Estimates from a network trained on simulations for known or invented materials (not calculations)

Calculations on cesium fluoride (100) [Fm-3m] on an AlInN2(100) [Pmc21] [wurtzite (11-20)] substrate with ML-r2SCAN+rVV10 (remark: this method failed a lab check) yield a work of separation of 1.24 J/m².
Calculations on the β-Ga2O3/β-Al0.5In0.5GaO3 heterojunction (substrate: β-AlIn0.25Ga0.75O3(001)) with an ML model of a dielectric-dependent hybrid + SOC (remark: this method failed a lab check) yield an electron barrier from the first layer into the second of -0.06 eV.
With ML-r2SCAN, we obtain for Sc2MoMg intermetallic (P4/mmm, tetragonal) a bulk modulus of 68 GPa.
Calculations on the zirconium silicon telluride/1L MoSSe (Se side down) contact with ML-r2SCAN+rVV10 with HSE06 band edges (remark: this method failed a lab check) yield an electron barrier of 1.32 eV.
Calculations on the (40-1) surface plane of Ba2RhSn2 intermetallic (C2/m, monoclinic) with ML-r2SCAN yield a work function of 2.56 eV.
With ML-HSE06 + SOC, we obtain for the InGaAs (68.75% In)/CdSTe (6.25% Te) heterojunction (substrate: InP(001)) (remark: this method failed a lab check) an electron barrier from the first layer into the second of 0.20 eV.
Calculations on MnO6SbSr2 (I4/m, tetragonal) with ML-r2SCAN+U yield a mean electron effective mass of 0.99 m_e.
With ML-r2SCAN+rVV10 with HSE06 band edges, we obtain for a platinum diselenide (0001) [P-3m1]/Sm2O2Se(01-11) [P-3m1] stack (remark: this method failed a lab check; 4f levels left out) an electron barrier of 2.40 eV.
Calculations on AgBiP2Se6 (R3, rhombohedral) with ML-HSE06 yield an estimated band gap of 1.95 eV.
With ML-r2SCAN with HSE06's shift, we obtain for a-B0.69Al0.31O1.39N0.073 (remark: a learned potential made the glass; this method failed a lab check) an estimated Tauc gap of 6.56 eV.
Calculations on CsCeZnGeS4 (P21) with ML-HSE06 yield an estimated band gap of 2.98 eV.
With ML-r2SCAN, we obtain for a-(SiO2)0.837(Sc2O3)0.163 (remark: a learned potential made the glass) a formation energy of -3.09 eV/atom.
Calculations on InCoGa2 (Pnma) with ML-r2SCAN yield an estimated band gap of 0.00 eV.
With an ML model of a dielectric-dependent hybrid + SOC, we obtain for the SrZr0.75Hf0.25O3/La0.5Y0.5ScO3 heterojunction (substrate: SrHfO3(001)) (remark: this method failed a lab check) an electron barrier from the first layer into the second of 0.67 eV.
Calculations on the (001) surface plane of PdCuAu3 intermetallic (C2/m, monoclinic) with ML-r2SCAN yield a surface energy of 1.07 J/m2.
With ML-r2SCAN, we obtain for orthorhombic perovskite strontium plutonate (remark: without LO-TO splitting) a highest zone-center phonon frequency of 619 cm-1.
With an ML model of a learned potential, we obtain for a-(MgO)0.57(SiO2)0.37(TiO2)0.06 a density of 2.78 g/cm³.
Calculations on Sr2PdO3(101) [Immm] on an YAG(100) [Ia-3d] substrate with ML-r2SCAN+rVV10 (remark: this method failed a lab check) yield a work of separation of 1.76 J/m².
With ML-r2SCAN+rVV10 with HSE06 band edges, we obtain for Pmn21 WTe2(001) on R3c LiTaO3(11-20) (remark: this method failed a lab check) an electron barrier of 1.61 eV.
With ML-r2SCAN, we obtain for Ti3Ca on amorphous Al2O3 with 2 O/nm² between them (remark: a learned potential made the glass; this method failed a lab check) an effective work function of 3.25 eV.
With ML-r2SCAN with hybrid band edges, we obtain for a-Ti0.6Ga0.4O1.8 deposited on 1L tungsten diselenide (remark: a learned potential made the glass; this method failed a lab check) an electron barrier of 0.06 eV.
Calculations on Al3Ba8Ge10Si19Y15 (Cmcm, orthorhombic) with ML-r2SCAN yield an estimated band gap of 0.00 eV.
With ML-r2SCAN, we obtain for the (11-23) surface plane of Y2GaRu3 intermetallic (R-3m, rhombohedral) a work function of 3.63 eV.
Calculations on Pd4ZnAl3 intermetallic (R3, rhombohedral) with ML-r2SCAN yield a shear modulus of 55 GPa.